Surrogate-model predictions

Compound	Method	Remark	Result
tetragonal ZrO2(001) on a KAlF4(001) substrate	ML-estimated r²SCAN+rVV10	-	work of separation per unit area 0.18 J m-2
Ir4Si5(10-1) on a TiAl(101) substrate	ML-estimated r²SCAN+rVV10	-	work of separation per unit area 3.65 J m-2
Pnnm CuSe2(101) on P42/mnm RuO2(110)	ML-estimated r²SCAN+rVV10	-	work of separation per unit area 0.96 J m-2
FeNi(101) on a ScPtSb(110) substrate	ML-estimated r²SCAN+rVV10	this method failed a lab check: work of separation	work of separation per unit area 2.74 J m-2
Pr(0001) on a CuInSe2(101) substrate	ML-estimated r²SCAN+rVV10	this method failed a lab check: work of separation	work of separation per unit area 2.25 J m-2
CdZnTe2(100) [zincblende (110)] on a Cu2CdSiTe4(001) substrate	ML-estimated r²SCAN+rVV10	-	work of separation per unit area 0.33 J m-2
PdTe(10-10) on a Cr5B3(101) substrate	ML-estimated r²SCAN+rVV10	-	work of separation per unit area 2.7 J m-2
ZrNi3(10-10) on a NiSi(001) substrate	ML-estimated r²SCAN+rVV10	-	work of separation per unit area 4.04 J m-2
MoN(11-20) on a Ba2MgWO6(111) substrate	ML-estimated r²SCAN+rVV10	this method failed a lab check: work of separation	work of separation per unit area 2.06 J m-2
Pd3Te2(010) on a Cu2MgSiSe4(010) substrate	ML-estimated r²SCAN+rVV10	this method failed a lab check: work of separation	work of separation per unit area 0.74 J m-2
BaMg2As2(0001) on a LaYO3(110) substrate	ML-estimated r²SCAN+rVV10	-	work of separation per unit area 1.22 J m-2
CoGe(110) on a CuAl2(110) substrate	ML-estimated r²SCAN+rVV10	-	work of separation per unit area 3.31 J m-2
P21/m V2O5(001) on P63mc PbI2(0001)	ML-estimated r²SCAN+rVV10	-	work of separation per unit area 0.17 J m-2
Cr3C(001) on a NbGe2(10-10) substrate	ML-estimated r²SCAN+rVV10	-	work of separation per unit area 5.03 J m-2
BaHBr(001) on a LiF(100) substrate	ML-estimated r²SCAN+rVV10	-	work of separation per unit area 0.2 J m-2
NbGe2(10-11) on a hexagonal GaN(10-10) substrate	ML-estimated r²SCAN+rVV10	this method failed a lab check: work of separation	work of separation per unit area 1.8 J m-2
Mo2B(101) with a Cu(111) overlayer	ML-estimated r²SCAN+rVV10	this method has passed no lab check, and failed one on pairs that react	interface separation energy 3.6 J m-2
Nb4AlC3(0001) on a RuAl2(001) substrate	ML-estimated r²SCAN+rVV10	this method failed a lab check: work of separation	work of separation per unit area 4.32 J m-2
MgO(100) on a K2PtCl6(100) substrate	ML-estimated r²SCAN+rVV10	-	work of separation per unit area 0.24 J m-2
Ba(110) on LiAlO2(100) (γ-LiAlO2 structure)	ML-estimated r²SCAN+rVV10	this method failed a lab check: a work of adhesion's change between two substrates	interface separation energy 0.35 J m-2
CoAl(110) on a Ta2Ni(211) substrate	ML-estimated r²SCAN+rVV10	-	work of separation per unit area 4.48 J m-2
Ti(10-10) on an YSe(100) substrate	ML-estimated r²SCAN+rVV10	-	work of separation per unit area 2.08 J m-2
Ti5Al2C3(0001) on a MgTiO3(0001) substrate	ML-estimated r²SCAN+rVV10	this method failed a lab check: work of separation	work of separation per unit area 3.48 J m-2
CsBr(110) on a Rh2S3(001) substrate	ML-estimated r²SCAN+rVV10	-	work of separation per unit area 0.57 J m-2